Approximate values from a learned model for possibly hypothetical materials (not simulated directly).

With ML-r²SCAN, we obtain for boron in nickel at 700 K a free energy of solute segregation to grain boundaries of -1.6 eV.
Calculations on amorphous Si–Ta–Zr–O–N (23.2 at.% Si, 8.6 at.% Ta, 3.9 at.% Zr, 41.8 at.% O and 22.5 at.% N) with ML-r²SCAN (remark: a learned potential made the glass) yield a formation energy of -2.2 eV per atom.